Surrogate-model predictions

Calculations on an interstitial vanadium atom complexed with a substitutional Pd atom in Si with surrogate HSE yield a binding energy for neutral pair from neutral constituents (energy cost of separating the pair) of 1.6 eV.
Calculations on As on O's site next to Ta on Hf's site in monoclinic HfO2 (P21/c) with ML-HSE yield a binding energy for ($\mathrm{As_{O}}$–$\mathrm{Ta_{Hf}}$)$^{2+}$ formed from $\mathrm{As_{O}}^{+}$ + $\mathrm{Ta_{Hf}}^{+}$ (energy cost of separating the pair) of 0.16 eV.
Calculations on C on N's site next to interstitial Fe in wurtzite GaN (P63mc) with ML-HSE yield a binding energy for ($\mathrm{C_{N}}$–$\mathrm{Fe_{i}}$)$^{+}$ formed from $\mathrm{C_{N}}^{-}$ + $\mathrm{Fe_{i}}^{2+}$ (energy cost of separating the pair) of 1.94 eV.
With surrogate HSE, we obtain for substitutional O on the Si site complexed with substitutional B on the C site ($\mathrm{O_{Si}}$–$\mathrm{B_{C}}$) in 4H-SiC a binding energy for neutral pair from neutral constituents (energy cost of separating the pair) of 2.89 eV.